Predictions of a model fitted to DFT for real and hypothetical materials (not simulated directly):

V2TlNaO6 [P2/m]; ML-DFT (r2SCAN); formation energy per atom -2.29 eV atom⁻¹